# A fitted model's guesses for known or invented materials (not calculations)

formula  symmetry  system  theory  remark  result
Ta5B6/Si(001) metal-semiconductor junction  -  -  ML-r2SCAN meta-GGA  -  specific interfacial energy 1.8 J m-2
Bi2SnCs5P  P2_1/c  La-for-Cs substitution  ML-HSE06 hybrid DFT  further charges may be stable  (0/+1) defect level above the top of the valence band 0.8 eV
NbY4P5  I4/mmm  (110) surface  ML-r2SCAN meta-GGA  -  work function φ 3.6 eV
columbium  I-43m  dilute W solute  ML-r2SCAN meta-GGA  -  solution energy E_sol (elemental solute reference) -0.1 eV
Pt2K2Ge  Immm  neutral Ge vacancy, Ge-rich  ML-r2SCAN meta-GGA  -  defect formation energy 2.0 eV
germanium(IV) selenide  P2_1/c  Ni-for-Ge substitution  ML-r2SCAN+rVV10 with HSE06 band edges  further charges may be stable  (0/+1) defect level above the top of the valence band 0.3 eV
Y4SrBa2Ge6O22  C2/c  -  ML-r2SCAN meta-GGA  -  high-frequency dielectric constant ε∞ 3.3
Cr3Se4 bilayer  -  -  ML-r2SCAN+rVV10  this method failed a lab check  reversible work of separation per unit interface area 0.37 J m-2
SnAu4Ag4  I4/mmm  (001) surface  an ML model of the study of adsorption in HSE06 (starting from r2SCAN's structures)  -  Ead of F using HSE06 0.3 eV
W(110)/Sr-terminated SrHfO3(010)  -  -  ML-r2SCAN+rVV10 with HSE06 band edges  -  barrier height ΦBn 1.6 eV
PdTi2N  P6_3/mmc  (10-10) surface  ML-r2SCAN meta-GGA  -  E_ads(H) from r2SCAN -0.9 eV
CuIrNiGe  F-43m  (110) surface  ML-r2SCAN meta-GGA  -  work function φ 5.0 eV
NbAs2Se2  R-3m  -  ML-GGA-PBEsol  -  bulk modulus B 34 GPa
ZnLuKTe3  Cmcm  -  ML-r2SCAN+rVV10  -  predicted E_gap 1.7 eV
InTi electrode on amorphous SiO2  -  -  ML-r2SCAN meta-GGA  a learned potential made the glass; this method failed a lab check  effective work function of the metal on the dielectric 4.1 eV
In3ScO6  R-3  -  ML-r2SCAN+U  -  E_f -2.4 eV atom⁻¹
Na on BAs(001)  -  -  ML-r2SCAN with HSE06 band edges  this method failed a lab check  barrier height ΦBn 1.5 eV
Ir15Sn6V2Nb  I4/mmm  -  ML-r2SCAN meta-GGA  -  electron-phonon resistivity at 300 K 38 μΩ cm
amorphous Si0.7Li0.3O0.711N0.559  -  -  ML-r2SCAN with HSE06's shift  a learned potential made the glass; this method failed a lab check  predicted E_Tauc 5.4 eV
Cr2MnGeS6  R3  -  ML-HSE06 with spin-orbit coupling  -  predicted E_gap 0.9 eV
Mo3TiF12  P-1  -  ML-HSE06 hybrid DFT  -  high-frequency dielectric constant ε∞ 2.8
AlCoO3  C2/m  -  ML-r2SCAN meta-GGA  -  ε∞ (r2SCAN) 5.1
Ba3TeO7  P4/mbm  -  ML-r2SCAN meta-GGA  -  bulk modulus B 82 GPa
MoWSe2S2  P-3m1  neutral S vacancy, S-rich  ML-r2SCAN meta-GGA  -  defect formation energy 3.5 eV
HfY electrode on amorphous Al2O3, interfacial oxygen 2 nm⁻²  -  -  ML-r2SCAN meta-GGA  a learned potential made the glass  unrelaxed work of separation 3.7 J m-2
ScAgBaS3  Cmcm  -  ML-r2SCAN meta-GGA  -  hole effective mass mp* 0.8 m0
BiGaS3  Ama2  neutral S vacancy, S-rich  ML-HSE06+D3  -  defect formation energy 2.1 eV
In0.5Al0.4375Ga0.0625As/In0.875Ga0.125P on In0.75Al0.25As(001)  -  -  ML-HSE06 + SOC  this method failed a lab check  conduction-band edge of In0.875Ga0.125P above that of In0.5Al0.4375Ga0.0625As -0.1 eV
I4/mmm Ca4P2O(110) on F-43m InP(100), fit 2  -  -  ML-r2SCAN+rVV10  this method failed a lab check  work of separation (WoS) 1.2 J m-2
Ga2Ag2Te3S  C2  Mg-for-Ga substitution, in the growth that favours it most  ML-r2SCAN+rVV10 with HSE06 band edges  further charges may be stable  E_form (EF at midgap) 0.7 eV
Cu3Co3InV5Al12  P6_222  -  ML-r2SCAN meta-GGA  -  G 91 GPa
amorphous 35.8BaO·15.6Y2O3·28.9TiO2·19.7SiO2  -  -  ML-r2SCAN+rVV10  a learned potential made the glass  mass per unit volume 4.6 g/cm³